compound  method  remark  unrelaxed W_sep [J m-2]
a-HfSiO4 with a largely disordered IrTi overlayer, with 4.5 interfacial O atoms per nm²  ML-r²SCAN  a learned potential made the glass  2.52
a-Al2O3 with a Sn3Pt overlayer  ML-r²SCAN  a learned potential made the glass  0.41
a-Al2O3 with a Ru3Sn overlayer  ML-r²SCAN  a learned potential made the glass  0.60
a-SiO2 with an Ag overlayer  ML-r²SCAN  a learned potential made the glass  0.19
Au3Tl on amorphous SiO2  ML-r²SCAN  a learned potential made the glass  0.10
a-SiO2 with a crystalline Ir3Tc overlayer  ML-r²SCAN  a learned potential made the glass  0.74
a-HfO2 with an OsAg overlayer  ML-r²SCAN  a learned potential made the glass  0.70
MoZr on amorphous HfO2  ML-r²SCAN  a learned potential made the glass  3.27
a-ZrO2 with a Cu3Mo overlayer  ML-r²SCAN  a learned potential made the glass  1.38
a-ZrO2 with a largely disordered Sr3Al overlayer  ML-r²SCAN  a learned potential made the glass  3.45
a-Al2O3 with an In3Mn overlayer  ML-r²SCAN  a learned potential made the glass  0.42
a-HfSiO4 with a largely disordered Al3Ru overlayer  ML-r²SCAN  a learned potential made the glass  1.61
a-HfO2 with a PtRu overlayer, with 4.5 interfacial O atoms per nm²  ML-r²SCAN  a learned potential made the glass  2.20
a-HfSiO4 with an IrTc overlayer  ML-r²SCAN  a learned potential made the glass  1.33
a-HfSiO4 with a crystalline ZrC overlayer  ML-r²SCAN  a learned potential made the glass  1.32
a-Al2O3 with a ReW overlayer  ML-r²SCAN  a learned potential made the glass  2.52
a-HfO2 with a crystalline Hf3MoC4 overlayer  ML-r²SCAN  a learned potential made the glass  2.03
a-Al2O3 with a crystalline ScVN2 overlayer  ML-r²SCAN  a learned potential made the glass  1.40
a-Al2O3 with an AlZr overlayer  ML-r²SCAN  a learned potential made the glass  2.05
crystalline MoNbN2 on amorphous ZrO2 with 4.5 O/nm² between them  ML-r²SCAN  a learned potential made the glass  4.26
a-Al2O3 with a crystalline Ti3TaN4 overlayer, with 4.5 interfacial O atoms per nm²  ML-r²SCAN  a learned potential made the glass  3.95
a-HfO2 with a crystalline CuNb overlayer, with 4.5 interfacial O atoms per nm²  ML-r²SCAN  a learned potential made the glass  3.43
a-HfO2 with a crystalline HfTl overlayer  ML-r²SCAN  a learned potential made the glass  2.59
CuHf on amorphous HfO2 with 4.5 O/nm² between them  ML-r²SCAN  a learned potential made the glass  3.91